Surrogate-model predictions

1. cubic titanium nitride (100)/trigonal discandium carbide (10-10): ML-estimated r2SCAN+rVV10 work per unit area to separate the interface into two free surfaces 1.6 J m⁻²